Surrogate-model predictions

ML-predicted HSE06 gives Ag at a Si site next to B at a C site in 4H-SiC (P63mc) a charge-neutral pair binding energy of 1.77 eV.
ML-predicted HSE06 gives Be on W's site next to a vacancy of W in bulk 2H-WSe2 a binding energy, neutral complex from neutral partners of 1.64 eV.
surrogate HSE06 gives Ga at an interstitial site directly beside one Ga atom in an interstitial position in wurtzite GaN (remark: shallow levels aren't counted) a +5/+4 level relative to the VBM of 0.84 eV.
surrogate r2SCAN predicts that the +5 state of the Bi interstitial in InGaZnO4 (ordered crystalline) has a migration enthalpy of 2.03 eV.